Compound, Symmetry, Theory, Remark, Result
amorphous Zr66Al34 oxynitride with 48% N, -, ML-r2SCAN with HSE06's shift, a learned potential made the glass; this method failed a lab check, estimated Tauc gap 3.3 eV
tetragonal SSr2Te, "P4/nmm, No. 129", ML-r2SCAN+rVV10, -, hole mass 0.8 m_e